Estimated by a model fitted to DFT

* α-quartz O2Si (P3221, no. 154), As_{O}-Li_{i} associate: surrogate HSE06 (remark: shallow levels aren't counted) transition level below conduction band (+2/+1) 6.3 eV
* monoclinic ordered Hf0.5Zr0.5O2 (Pc, no. 7), Ba_{Hf}-Re_{Hf} associate, ordered alloy structure: ML-HSE06 (remark: shallow levels aren't counted) transition level below conduction band (0/-1) 2.54 eV
* m-O2Zr, W_{Zr}-Cl_{i} associate: ML-HSE06 (remark: shallow levels aren't counted) transition level below conduction band (+3/+2) 3.21 eV
* wurtzite AlN (P63mc), As on N's site next to Se on N's site: ML-HSE06 (remark: shallow levels aren't counted) transition level below conduction band (+3/+2) 5.25 eV